# Approximate values from a learned model for materials that may not exist (not simulated directly)

Crystal, Space group, System, Theory, Remark, Defect formation energy at the valence band maximum (q = 0) [eV]
triclinic Li6Pb2O7, "P-1, No. 2", "O self-interstitial, under the most favorable growth conditions for the defect", ML-r²SCAN with HSE06 band edges, further charges may be stable, 2.22
triclinic SrCa2ZrSi3O11, "P-1, No. 2", "Sr-on-Ca antisite, under the most favorable growth conditions for the defect", ML-r²SCAN with HSE06 band edges, further charges may be stable, 0.11
ScAgTe2, P-421m, "Ag vacancy, in the growth that favours it most", ML-r²SCAN+rVV10 with HSE06 band edges, further charges may be stable, 0.33
monoclinic SrBi2O4, "C2/m, No. 12", "O-site N, under the most favorable growth conditions for the defect", ML-r²SCAN+rVV10 with HSE06 band edges, further charges may be stable, 3.40
triclinic Sr4Mn6Si2Ge11As17, "P-1, No. 2", "As-site C, under the most favorable growth conditions for the defect", ML-r²SCAN with HSE06 band edges, further charges may be stable, 2.68
orthorhombic CaCo2Tc2O8, "Imm2, No. 44", "Tc-on-Co antisite, under the most favorable growth conditions for the defect", ML-r²SCAN with HSE06 band edges, further charges may be stable, 1.75
tetragonal SrZn3GeN4, "I41/a, No. 88", "Zn-site Al, under the most favorable growth conditions for the defect", ML-r²SCAN with HSE06 band edges, further charges may be stable, 1.12
tetragonal In2SiTe, "I-42d, No. 122", "Si-on-In antisite, under the most favorable growth conditions for the defect", ML-r²SCAN+rVV10 with HSE06 band edges, further charges may be stable, 1.42
Ti2Ir2GaSb, I-42d, "Sb vacancy, in the growth that favours it most", ML-r²SCAN with HSE06 band edges, further charges may be stable, 3.91
rhombohedral molybdenum sulfide selenide (MoSeS), "R3m, No. 160", "Se-site F, under the most favorable growth conditions for the defect", ML-r²SCAN+rVV10 with HSE06 band edges, further charges may be stable, 1.41
MgHg3Te4, P-43m, "Te on Hg's site, in the growth that favours it most", ML-r²SCAN+rVV10 with HSE06 band edges, further charges may be stable, 1.47
Sc3AlP4, I-42m, "Sc vacancy, in the growth that favours it most", ML-r²SCAN with HSE06 band edges, further charges may be stable, 3.15
orthorhombic InGa2AsSe3, "Pmm2, No. 25", "Ga-on-In antisite, under the most favorable growth conditions for the defect", ML-r²SCAN with HSE06 band edges, further charges may be stable, 0.02
Sr2OTe, P4/nmm, "O on Te's site, in the growth that favours it most", ML-r²SCAN+rVV10 with HSE06 band edges, further charges may be stable, 1.59
CuHg2AlS4, I-4, "Er on Cu's site, in the growth that favours it most", ML-r²SCAN+rVV10 with HSE06 band edges, further charges may be stable, 2.55
Sr4MgSi2N6, Fddd, "S on N's site, in the growth that favours it most", ML-r²SCAN with HSE06 band edges, further charges may be stable, 3.28